compound	method	interface energy E_int [J/m²]
YTe on Ge(111)	ML-r2SCAN	0.01
RuSb on AlN(10-10)	ML-r2SCAN	2.37
V2C/Si(110) interface, with S segregated at the interface	ML-r2SCAN	0.90
AuIn2/Si(001) interface	ML-r2SCAN	0.89
VIr3/Si(001) interface, with P segregated at the interface	ML-r2SCAN	-0.13
LaPt2 on β-Ga2O3(100)	ML-r2SCAN	-1.48
V3Pd/AlSb(001) interface	ML-r2SCAN	0.67
PtSi/diamond(001) interface	ML-r2SCAN	3.87
Hf/GaSb(001) interface	ML-r2SCAN	0.00
TaSn2/InAlP2(001) interface	ML-r2SCAN	0.78
PtSn on GaP(001)	ML-r2SCAN	0.93
Lu/AlGaAs2(110) interface	ML-r2SCAN	-2.58
Ta2Si/β-Ga2O3(100) interface	ML-r2SCAN	0.40
Ta2Si/ZnTe(110) interface	ML-r2SCAN	1.58
V3Rh on ZnO(0001)	ML-r2SCAN	-0.85
Ca/GaAs(001) interface	ML-r2SCAN	-3.40